Rough figures, taken from calculations and perturbed at random.

The approximate hybrid DFT (HSE06) result for the metastable Ec − ε(+1/0) of a Ga atom occupying a Zr lattice site paired with a C atom occupying an O lattice site in m-zirconia is 1.52 eV.
Result for C for Si in the film (site 3, with 3 Ni and 2 Si as neighbours) at a contact of amorphous Ni0.50Si0.50 on Si, sample 3, approximate r2SCAN (VASP, relaxed) level, shift in the Schottky barrier for electrons: 0.07 eV.
With exchange and correlation described by approximate LDA (VASP, on a learned potential's structure), the ΔE_seg per defect for a Σ = 5 (210) boundary in rhodium containing boron in interstitial void 1 is -1.45 eV.
With the approximate DFT (r2SCAN) functional, the segregation energy E_seg from the GaN interior for bismuth occupying the nitrogen site at the boundary between the In0.25Ga0.75N layer and the underlying GaN(0001) (sheet concentration of 2.85×10¹⁴ atoms/cm²) works out to about -0.80 eV.
The value we adopt for the approximate hybrid DFT (HSE06) dopant segregation energy (interface minus Si bulk) of a substitutional Be impurity (Ge or Si site) at the Ge-on-Si(001) interface (sheet concentration of 1.69×10¹⁴ atoms/cm²) is about -1.1 eV.
We report the approximate DFT (r2SCAN) solute energy within AlN referenced to that within GaN for indium substituted for aluminum or gallium at the interface between AlN and the GaN(0001) substrate (sheet concentration of 2.85×10¹⁴ atoms/cm²) as -0.06 eV.
Evaluating the ε(0/−1) − Ev for O on N's site next to a vacancy of B in h-BN (P63/mmc) with approximate hybrid DFT (HSE06) gives 1.8 eV.
Evaluating the ΔE_seg per defect for the Ru (20-21) grain boundary with O at interstitial site 1 with approximate r2SCAN (VASP, on a learned potential's structure, coarse mesh) gives about -1.00 eV.
In this work, the Eb (positive if bound) for EF at midgap for a W atom occupying a Hf lattice site paired with a Sn atom occupying a Hf lattice site in baddeleyite-type hafnium oxide at the approximate hybrid DFT (HSE06) level is about -0.23 eV.
Approximate r2SCAN+rVV10 with HSE06 band edges | Pm-3m Ti3AlN(110) on F-43m ZnSe(110) (remark: this method failed a lab check: a barrier's change between two metals on one substrate) | Schottky barrier height for holes | about 1.44 eV
